Estimated by a model fitted to DFT

Q: What does ML-predicted HSE06 give for a La atom occupying a Hf site paired with Mn at a Hf site in HfO2 in Pca21 (remark: shallow levels aren't counted)?
A: The thermodynamic +2/+1 level above the valence band is 0.62 eV.

Task: estimate the estimated HSE06 result for platinum on the silicon site next to platinum on the silicon site in 4H-SiC in P63mc (remark: shallow levels aren't counted).
Answer: position of the +1/0 level above the VBM 0.38 eV

Q: What does ML-HSE06 give for a complex of substitutional C on the N sublattice and a N interstitial in wurtzite GaN (remark: shallow levels aren't counted)?
A: The location of ε(+4/+3) above the valence band edge is 0.33 eV.